Machine-learning estimates, not calculations

According to ML-predicted r2SCAN+rVV10, Sc$_{2}$C(01-11) [P-3m1] grown on Pb(100) [Fm-3m] has a work per unit area to separate the interface into two free surfaces of 1.45 J m⁻².

At the ML-predicted r2SCAN+rVV10 level, La(0001) [P6$_{3}$/mmc] grown on NbGe$_{2}$(10-10) [P6$_{2}$22] shows a work per unit area to separate the interface into two free surfaces of 2.89 J m⁻².

At the ML-predicted r2SCAN+rVV10 level, Na(100) [Im-3m] grown on Na$_{2}$PtO$_{2}$(001) [Immm] (remark: this method failed a lab check: work of separation) shows a work per unit area to separate the interface into two free surfaces of 0.56 J m⁻².

At the ML-predicted r2SCAN+rVV10 level, R-3m PtCoO2(01-12) on P4/mmm PdHg(101) shows a work per unit area to separate the interface into two free surfaces of 1.58 J m⁻².

At the ML-predicted r2SCAN+rVV10 level, Ag(110) [Fm-3m] grown on YH$_{2}$(110) [Fm-3m] shows a work per unit area to separate the interface into two free surfaces of 1.64 J m⁻².

At the ML-predicted r2SCAN+rVV10 level, Cu(001) on MgF2(101) (rutile structure) (remark: this method failed a lab check: a work of adhesion's change between two substrates) shows a reversible work per unit area to separate the interface into two free surfaces of 0.49 J m⁻².

At the ML-predicted r2SCAN+rVV10 level, KAgO(101) [I4/mmm] grown on SrZnO$_{2}$(100) [Pnma] shows a work per unit area to separate the interface into two free surfaces of 0.76 J m⁻².

According to ML-predicted r2SCAN+rVV10, Hf$_{5}$Te$_{4}$(110) [I4/m] grown on YCo$_{5}$(10-10) [P6/mmm] has a work per unit area to separate the interface into two free surfaces of 2.6 J m⁻².

According to ML-predicted r2SCAN+rVV10, Fd-3m LaPt2(110) on I4/mcm Mo2B(211) has a work per unit area to separate the interface into two free surfaces of 3.43 J m⁻².

At the ML-predicted r2SCAN+rVV10 level, the Os(0001)/VN(110) interface (remark: this method has passed no lab check, and failed one on pairs that react) shows a reversible work per unit area to separate the interface into two free surfaces of 3.94 J m⁻².

According to ML-predicted r2SCAN+rVV10, the Sn2S3(001)/RbLaS2(0001) interface has a work per unit area to separate the interface into two free surfaces of 0.25 J m⁻².

At the ML-predicted r2SCAN+rVV10 level, ScAlN$_{2}$(110) [Pmc2$_{1}$] [wurtzite (10-10)] grown on TmOI(001) [P4/nmm] shows a work per unit area to separate the interface into two free surfaces of 0.39 J m⁻².